Estimated by a model fitted to DFT

## film of Ir(111) on V₂C(111)
ML-predicted r²SCAN+rVV10 results
remark: this method has passed no lab check, and failed one on pairs that react
reversible work per unit area to separate the interface into two free surfaces: 4.73 J m⁻²

## P21/m MoTe2(001) on P63/mmc Cd(10-10)
ML-predicted r²SCAN+rVV10 results
work per unit area to separate the interface into two free surfaces: 0.55 J m⁻²

## Fm-3m TbAs(100) on I-4 Zr3Te(100)
ML-predicted r²SCAN+rVV10 results
work per unit area to separate the interface into two free surfaces: 1.86 J m⁻²

## Ga(100) (Cmce) on Nb(110) (Im-3m)
ML-predicted r²SCAN+rVV10 results
work per unit area to separate the interface into two free surfaces: 3.46 J m⁻²

## Nb₃B₂(100) (P4/mbm) on NbAs₂(001) (C2/m)
ML-predicted r²SCAN+rVV10 results
work per unit area to separate the interface into two free surfaces: 3.83 J m⁻²

## CoSi₂(111) (Fm-3m) on InGaO₃(0001) (P6₃/mmc)
ML-predicted r²SCAN+rVV10 results
remark: this method failed a lab check: work of separation
work per unit area to separate the interface into two free surfaces: 1.8 J m⁻²

## Hf(0001) (P6₃/mmc) on Nb₃Ge(111) (Pm-3n)
ML-predicted r²SCAN+rVV10 results
work per unit area to separate the interface into two free surfaces: 3.71 J m⁻²

## HoRh(110) (Pm-3m) on NbN(10-10) (P-6m2)
ML-predicted r²SCAN+rVV10 results
work per unit area to separate the interface into two free surfaces: 2.93 J m⁻²

## ZrC(100) (Fm-3m) on NbB(010) (Cmcm)
ML-predicted r²SCAN+rVV10 results
work per unit area to separate the interface into two free surfaces: 5.54 J m⁻²

## W(111) (Im-3m) on Sc₂S₃(001) (Fddd)
ML-predicted r²SCAN+rVV10 results
remark: this method failed a lab check: work of separation
work per unit area to separate the interface into two free surfaces: 2.04 J m⁻²

## PaAs₂(001) (P4/nmm) on CuAl(001) (C2/m)
ML-predicted r²SCAN+rVV10 results
work per unit area to separate the interface into two free surfaces: 2.01 J m⁻²

## P63/mmc Mg(10-11) on Fm-3m ErSb(100)
ML-predicted r²SCAN+rVV10 results
work per unit area to separate the interface into two free surfaces: 1.16 J m⁻²

## film of Ir(001) on MoO₂(−101)
ML-predicted r²SCAN+rVV10 results
remark: this method has passed no lab check, and failed one on pairs that react
reversible work per unit area to separate the interface into two free surfaces: 2.41 J m⁻²

## PbTi₃O₇(001) (P2₁/m) on MgBe₂N₂(0001) (P-3m1)
ML-predicted r²SCAN+rVV10 results
work per unit area to separate the interface into two free surfaces: 1.19 J m⁻²

## CuAl₂(110) (I4/mcm) on CuBS₂(103) (I-42d)
ML-predicted r²SCAN+rVV10 results
remark: this method failed a lab check: work of separation
work per unit area to separate the interface into two free surfaces: 1.25 J m⁻²

## Pd₂B(101) (Pnnm) on Rb₃AuO(110) (Pm-3m)
ML-predicted r²SCAN+rVV10 results
remark: this method failed a lab check: work of separation
work per unit area to separate the interface into two free surfaces: 0.89 J m⁻²

## ZrGe(010) (Pnma) on Pt₂Si(101) (I4/mmm)
ML-predicted r²SCAN+rVV10 results
work per unit area to separate the interface into two free surfaces: 2.92 J m⁻²

## KMgF₃(110) (Pm-3m) on InGaP₂(112) (P-4m2) [zincblende (110)]
ML-predicted r²SCAN+rVV10 results
work per unit area to separate the interface into two free surfaces: 0.84 J m⁻²

## AuZn(100) (Pm-3m) on Cu(100) (Fm-3m)
ML-predicted r²SCAN+rVV10 results
work per unit area to separate the interface into two free surfaces: 2.95 J m⁻²

## CoGa(110) (Pm-3m) on Ag₂F(01-11) (P-3m1)
ML-predicted r²SCAN+rVV10 results
work per unit area to separate the interface into two free surfaces: 1.9 J m⁻²

## NbGa₃(001) (I4/mmm) on Co(10-11) (P6₃/mmc)
ML-predicted r²SCAN+rVV10 results
work per unit area to separate the interface into two free surfaces: 3.85 J m⁻²

## Sc₅Ge₃(10-10) (P6₃/mcm) on CaSnO₃(001) (Pnma)
ML-predicted r²SCAN+rVV10 results
remark: this method failed a lab check: work of separation
work per unit area to separate the interface into two free surfaces: 3.65 J m⁻²

## MgB₉N(0001) (R-3m) on MoSe₂(0001) (P6₃/mmc)
ML-predicted r²SCAN+rVV10 results
work per unit area to separate the interface into two free surfaces: 0.47 J m⁻²

## Pmmn RuB2(001) on Pnma GeSe(100)
ML-predicted r²SCAN+rVV10 results
remark: this method failed a lab check: work of separation
work per unit area to separate the interface into two free surfaces: 2.25 J m⁻²

## MnPt(110) (P4/mmm) on Ba₄Ta₂O₉(0001) (P6₃/m)
ML-predicted r²SCAN+rVV10 results
remark: this method failed a lab check: work of separation
work per unit area to separate the interface into two free surfaces: 0.59 J m⁻²

## LaGa₂(0001) (P6/mmm) on CuAu(101) (P4/mmm)
ML-predicted r²SCAN+rVV10 results
work per unit area to separate the interface into two free surfaces: 2.57 J m⁻²

## TiO₂(100) (P4₂/mnm) on SrSnO₃(010) (Pnma)
ML-predicted r²SCAN+rVV10 results
work per unit area to separate the interface into two free surfaces: 0.68 J m⁻²

## CrSi₂(10-10) (P6₂22) on InBr(010) (Cmcm)
ML-predicted r²SCAN+rVV10 results
work per unit area to separate the interface into two free surfaces: 1.28 J m⁻²

## I41/amd YSi2(001) on F-43m GaAs(110)
ML-predicted r²SCAN+rVV10 results
remark: this method failed a lab check: work of separation
work per unit area to separate the interface into two free surfaces: 0.9 J m⁻²

## HfIr₃(100) (Pm-3m) on NdGa₂(10-11) (P6/mmm)
ML-predicted r²SCAN+rVV10 results
work per unit area to separate the interface into two free surfaces: 4.49 J m⁻²

## CuAu₃(110) (Pm-3m) on Ba₃As₂O₈(0001) (R-3m)
ML-predicted r²SCAN+rVV10 results
remark: this method failed a lab check: work of separation
work per unit area to separate the interface into two free surfaces: 0.71 J m⁻²

## Fddd InOF(011) on F-43m BeS(100)
ML-predicted r²SCAN+rVV10 results
work per unit area to separate the interface into two free surfaces: 2.14 J m⁻²